Values estimated by a neural network for real and hypothetical materials (not first-principles results)

## (101)-oriented tetragonal NaZn2GaO4 surface (I-42m, no. 121)
ML-r2SCAN meta-GGA results
valence band maximum below the vacuum level: 5.3 eV